These notes report only estimates from a machine-learned model of what the named methods would give, not calculations or measurements. Some random noise has been added.

For the work of separation after relaxation of VC (001) (rock salt structure) covered first with 13.0 boron atoms per square nanometre and then with Sn (100) (remark: this method has passed no lab check, and failed one on pairs that react), surrogate r2SCAN+rVV10 yields 1.5 J m⁻².
Density functional theory with surrogate r²SCAN puts the separation energy per unit area (after relaxation, impurity kept on the side that minimizes the energy) for the W (110)/NbB (010) (CrB structure) interface after the addition of sulfur at 0.83 monolayer coverage (remark: not checked against measurements) at about 2.1 J m⁻².
If you need the relaxed separation work for MoSi₂ (001) (molybdenum disilicide structure) covered first with hydrogen at a dose of 5.9e14 cm^-2 and then with Tl (0001) (remark: this method has passed no lab check, and failed one on pairs that react), surrogate r2SCAN+rVV10 gives 1.16 J m⁻².
The surrogate r²SCAN work of separation (relaxed, with the impurity staying on whichever surface gives the lower energy) for Cu (111) on ZrO2-terminated BaZrO₃ (001) (cubic perovskite structure) with 10.4 atoms of zirconium per square nanometre between them (remark: not checked against measurements) is 2.09 J m⁻².
With exchange and correlation described by surrogate r2SCAN+rVV10, the relaxed separation work (lower of the values for leaving the impurity on the film or on the substrate) for Ta₂Si (101) (CuAl2 structure) covered first with hydrogen at 1.86 monolayer coverage and then with Bi (0001) (remark: this method has passed no lab check, and failed one on pairs that react) is 0.9 J m⁻².
In the surrogate r²SCAN description of the Ca (111)/TaN-terminated Ta₂N (-12-11) (ε-Fe2N structure) stack with a sheet density of 8.8e14 fluorine atoms per cm² between the layers (remark: not checked against measurements), the interfacial work of separation is 1.45 J m⁻².
The surrogate r²SCAN interfacial work of separation for BaO-terminated BaZrO₃ (001) (cubic perovskite structure) coated with Sr (001), with 11.0 atoms of boron per square nanometre at the boundary (remark: not checked against measurements) is 0.5 J m⁻².
Within surrogate r²SCAN, the relaxed work of separation (cost per unit area of detaching the film, with the impurity on the more favourable face) for the CuAu (101)/Zr-terminated ZrB₂ (0001) (aluminium diboride structure) boundary decorated with an amount of boron equivalent to 1/4 ML (remark: not checked against measurements) comes to 3.90 J m⁻².
Using surrogate r²SCAN, we find that the work of separation for the Pd (111)/VB (111) (CrB structure) interface after the addition of carbon at a coverage of 0.25 ML (remark: not checked against measurements) is 3.5 J m⁻².
System: the Pb (111)/ZrO₂ (-111) (baddeleyite structure) stack with titanium at a dose of 3.0e14 cm^-2 between the layers (remark: this method failed a lab check: a work of adhesion's change between two substrates); functional: surrogate r2SCAN+rVV10; work of separation after relaxation: 0.9 J m⁻².
The surrogate r²SCAN data give the relaxed separation energy per unit area for the Ir (001)/LiF (110) (rock salt structure) boundary decorated with oxygen impurities at 6.0e14 cm⁻² (remark: not checked against measurements) as about 0.6 J m⁻².
In this work, the relaxed work of separation (cost per unit area of detaching the film, with the impurity on the more favourable face) for LaPO₄ (010) (monazite structure) coated with Rh (001), with sulfur at 0.58 monolayer coverage at the boundary (remark: this method failed a lab check: a work of adhesion's change between two substrates) at the surrogate r2SCAN+rVV10 level is 0.48 J m⁻².
What does surrogate r²SCAN give for the work of separation after relaxation of the Cd (0001)/YF₃ (010) (β-YF3 structure) boundary decorated with a sheet density of 1.1e15 magnesium atoms per cm² (remark: not checked against measurements)? 0.19 J m⁻².
Surrogate r2SCAN+rVV10 puts the separation energy per unit area (after relaxation, impurity kept on the side that minimizes the energy) for Pt (111)/SrMoO₄ (001) (scheelite structure) with an amount of zirconium equivalent to 0.38 ML between film and substrate (remark: this method failed a lab check: a work of adhesion's change between two substrates) at 1.2 J m⁻².
If you need the relaxed interfacial work of separation for a film of Ag (111) on TiSi₂ (001) (C49 structure) with a sheet density of 8.4e14 magnesium atoms per cm² at the interface (remark: not checked against measurements), surrogate r²SCAN gives about 1.5 J m⁻².
Method: surrogate r2SCAN+rVV10; property: interfacial work of separation; structure: NiSi₂ (111) (fluorite structure) coated with Ag (111), with 4.0 atoms of sulfur per square nanometre at the boundary (remark: this method has passed no lab check, and failed one on pairs that react); value: 1.5 J m⁻².
Property: work of separation; system: an interface holding 9.0 nitrogen atoms per square nanometre between Pt₃Sn (111) and V-terminated VB₂ (0001) (aluminium diboride structure) (remark: not checked against measurements); surrogate r²SCAN value: about 1.4 J m⁻².
The work of separation (relaxed separated slabs minus the joined interface, per unit area, with the impurity on its preferred side) that surrogate r²SCAN assigns to Ag (111) on SiO₂ (111) (α-cristobalite structure) with boron at an areal density of 2.9 nm^-2 between them (remark: not checked against measurements) is 0.59 J m⁻².
